compound  symmetry  theory  result
La2NI3  Cmme  ML-HSE06  electronic permittivity 4.91
Mn₄Ga₅La₃O₁₆  Cc, #9  ML-r2SCAN  electronic permittivity by r2SCAN 4.19
CaBi2B4O10  P-1  ML-r2SCAN  electronic permittivity by r2SCAN 3.72
MgMnVBiO₆  C2/c, #15  ML-r2SCAN+U and HSE06  electronic permittivity 4.33
AcCdSnMoAsSe₆  P-1, #2  ML-r2SCAN  electronic permittivity by r2SCAN 11.0
Sr₃Ag₄PbAu₄O₈  C2/c, #15  ML-r2SCAN  electronic permittivity 6.43
MgIn₂GeS₆  P1, #1  ML-HSE06  electronic permittivity 5.08
Ca₂MgP₂  Cmc2₁, #36  ML-r2SCAN  electronic permittivity by r2SCAN 7.05
NiZn2F6  C2/c  ML-r2SCAN+U and HSE06  electronic permittivity 2.24
LaSr₂Nb₆F₂₀  C2/c, #15  ML-r2SCAN  electronic permittivity by r2SCAN 2.92
YZnPO  P4/nmm, #129  ML-r2SCAN  electronic permittivity by r2SCAN 8.2
KTP-type TlTiO(AsO₄)  -  ML-HSE06  electronic permittivity 4.20
Mg₅Al₂Ge₂S₁₀  Cm, #8  ML-HSE06  electronic permittivity 5.45
TlUO₃Cl  P2₁/m, #11  ML-HSE06  electronic permittivity 4.00
In6Ga3Si2Te6AsS3  P-421m  ML-r2SCAN  electronic permittivity by r2SCAN 9.6
Li4Mg2UAlS8  R3  ML-r2SCAN  electronic permittivity by r2SCAN 4.67